Estimates, from a fitted model

For each compound: ML-estimated lattice constant a [Å]; ML-estimated mean atomic volume [Å³]; ML-estimated T_m [K]; ML-estimated hardness [GPa]; ML-estimated Debye temperature [kelvins]
Pt0.8Au0.2Ge0.57Bi1.35 (space group Pa-3) | 7.98, 23.2, 884, 3.33, 170
Er0.8Tm0.2BRh3 (space group Pm-3m) | 4.203, 14.33, 1977, 7.3, 340
Hf2TaV (space group P63/mmc) | 3.643, 19.28, 1938, 3.95, 180
Nd3Ni7B2 (space group P63/mmc) | 5.274, 14.23, 1408, 6.3, 320
VClF4 (space group R3m) | 8.10, 16.87, 318, 1.63, 210
PrSiRh (space group P4/nmm) | 4.593, 20.3, 1729, 4.77, 240
Rb2SnF6 (rubidium hexafluorostannate) (space group P-3m1) | 5.845, 16.84, 983, 1.03, 220
Na2Li5Sn3.6Ge0.4 (space group R-3m) | 5.077, 21.4, 841, 1.96, 260